These calculated values have been blurred a little, so none is exact

- HfZrO4 in Pc, nearest-neighbor pair of titanium on the hafnium site and a C_O substitution, an ordered alloy: approximate HSE06 (remark: the host may rearrange around C_O–Ti_Hf(+4); the host may rearrange around C_O(+4)) association energy for C_O(+4) + Ti_Hf(0) → C_O–Ti_Hf(+4) 1.29 eV
- α-Al2O3, single Zn atom replacing Al next to the Zn_Al substitutional defect: approximate HSE06 binding energy, neutral complex from neutral partners 0.27 eV
- cubic InP in F-43m, P at a site normally held by In next to Mg at a site normally held by In: approximate HSE06 binding energy for Mg_In(-1) + P_In(0) → Mg_In–P_In(-1) 0.13 eV
- α-quartz SiO2, substitutional B on the Si sublattice beside B replacing a Si atom: approximate HSE06 transition level above valence band (-1/-2) 3.57 eV
- zinc-blende BAs, Ti_int carrying total charge +1, unpaired electrons: 3: approximate r2SCAN (remark: If the spin changes on the way, to 1 unpaired electrons, the barrier in r2SCAN could be as low as 2.75 eV; If the spin changes on the way, to 1 unpaired electrons, the barrier in HSE06 could be as low as 2.76 eV) energy barrier for diffusion (excluding formation) (in all three dimensions) 3.15 eV
- 3C-SiC in F-43m, complex of O substituting for C and a V_Si vacancy: approximate HSE06 transition level below conduction band (0/-1) -0.21 eV
- Pt, Ni_Pt-V_Pt pair, fcc: approximate r2SCAN migration enthalpy (in all three dimensions) 1.31 eV
- cubic BN, single Mg atom replacing B as a nearest neighbour of O substituting for N: approximate HSE06 binding energy with pair and constituents neutral 6.64 eV
- crystalline InGaZnO4, with Ga and Zn ordered in rows, complex of a H_i interstitial and an extra, interstitial O atom: approximate HSE06 Fermi-level-dependent binding energy at the valence band's top -0.1 eV
- La2O3, vacancy-assisted Cl on O sites (with V_O) [+3], hexagonal: approximate r2SCAN (remark: The guest and the vacancy have formal charges of one sign, so they may repel, and be kept together only by the definition; In r2SCAN a form with the empty site further from the guest, or the host further rearranged, lies up to 0.2 eV below the lowest compact form) activation energy for migration (within the (0 0 1) plane) 1.31 eV
- SrTiO3 in I4/mcm, mobile interstitial Cl carrying total charge +1, tetragonal: approximate r2SCAN migration barrier (in all three dimensions) 1.61 eV
- zinc-blende SiGe, nearest-neighbor pair of Ga on the Si site and As on the Si site, an ordered alloy: approximate HSE06 (remark: As_Si–Ga_Si(0) can rearrange into a lower defect) binding energy (positive if they attract) (As_Si(+1) + Ga_Si(-1) → As_Si–Ga_Si(0)) -0.1 eV
- zinc-blende GaAs, Si on the Ga site paired with a Si atom occupying a Ga site: approximate HSE06 neutral binding energy -0.53 eV
- sphalerite (ZnS), S vacancy in the first coordination shell of substitutional Cl on the S site: approximate HSE06 binding energy for Cl_S(+1) + v_S(0) → Cl_S–v_S(+1) 0.14 eV
- monoclinic ZrO2, one Sr atom in place of a host Zr atom immediately neighbouring Sr occupying one Zr site: approximate HSE06 (remark: the host may rearrange around Sr_Zr–Sr_Zr(0); the host may rearrange around Sr_Zr(0)) neutral complex dissociation energy 1.07 eV
- monoclinic HfO2, nearest-neighbour configuration of Al substituting for Hf and Sc at a site normally held by Hf: approximate HSE06 reaction energy gain for Al_Hf(-1) + Sc_Hf(-1) → Al_Hf–Sc_Hf(-2) 0.16 eV
- rhombohedral LaAlO3 in R-3c, V_La vacancy beside a N atom occupying an O site: approximate HSE06 pair binding energy at total charge +1 3.45 eV
- c-Si, Al on Si's site next to interstitial Ni: approximate HSE06 (remark: at or just beyond a band edge in HSE06) E_C − ε(+1/0) 1.57 eV
- diamond, Ge substituting for C immediately neighbouring Be substituting for C: approximate HSE06 binding energy with the Fermi level at the conduction band's bottom -1.42 eV
- zinc-blende AlAs, Si on Al's site next to Te on As's site: approximate HSE06 binding energy (positive if they attract) (between neutral defects) 0.73 eV
- orthorhombic Si2N2O, interstitially diffusing Zn with charge +2: approximate r2SCAN migration barrier (along [0 0 1]) 0.63 eV
- MgO in Fm-3m, nearest-neighbor pair of Sc in place of one Mg atom and Sc substituting for Mg: approximate HSE06 binding energy in the neutral charge state 0.85 eV
- bulk 2H-WSe2, complex of the Nb-on-W substitution and a vacant W site at nearest-neighbour separation: approximate HSE06 complex binding energy, Nb_W(-1) + v_W(0) + h⁺ → Nb_W–v_W(0) 0.85 eV
- 2H-MoS2 in P63/mmc, Mo vacancy: approximate HSE06 -1/-2 ionization level above the VBM 0.98 eV
- anatase TiO2, F on O's site next to Mg on Ti's site: approximate HSE06 (remark: the host may rearrange around F_O–Mg_Ti(+1)) transition level above valence band (+1/-1) 0.95 eV
- bromellite (BeO), nearest-neighbor pair of an extra, interstitial H atom and Li replacing a Be atom: approximate HSE06 binding energy of the 0 complex 1.4 eV
- wurtzite AlN, Hf_Al-Mg_Al pair: approximate HSE06 binding energy for E_F pinned at the valence band's top 0.15 eV
- Ni in Fm-3m, mobile interstitial C, fcc: approximate r2SCAN migration barrier (in all three dimensions) 1.53 eV
- cubic Y2O3 in Ia-3, N_O-V_Y pair: approximate HSE06 0/-3 thermodynamic level below the CBM 1.81 eV
- GaP in F-43m, interstitial zinc diffusion, zinc-blende, charge +2: approximate r2SCAN rate-limiting migration barrier (in all three dimensions) 0.42 eV
- wurtzite GaN, B on Ga's site next to Mn on Ga's site: approximate HSE06 binding energy for B_Ga(0) + Mn_Ga(+1) → B_Ga–Mn_Ga(+1) 0.31 eV
- Cu2O, P on interstitial sites in the +1 charge state, cuprite: approximate HSE06 (remark: At the highest saddle the closed shell isn't the lowest electronic state) kinetic barrier to long-range diffusion (in all three dimensions) 1.17 eV